Estimated by a model fitted to DFT

ML-estimated r2SCAN predicts that the +2 state of Ge atom at an interstitial site in Cu2O (cuprite) has a long-range migration barrier of 0.69 eV. estimated HSE06 predicts that the first-neighbour pair formed by C on the O sublattice and K at an interstitial site in monoclinic ZrO2 has a binding energy (positive if they attract) (C_O(0) + K_i(+1) → C_O–K_i(+1)) of 0.39 eV.